Estimated by a model fitted to DFT

| Crystal | Functional | Remark | Ideal work of separation (W_sep) [J m⁻²] |
|---|---|---|---|
| P63/mmc CuS(0001) on P63/mmc LaSeF(0001) | ML-estimated r2SCAN+rVV10 | this method failed a lab check: work of separation | 0.88 |
| hexagonal Ta2AlC (0001)/rhombohedral Sr2NI (0001) junction | ML-estimated r2SCAN+rVV10 | this method failed a lab check: work of separation | 0.45 |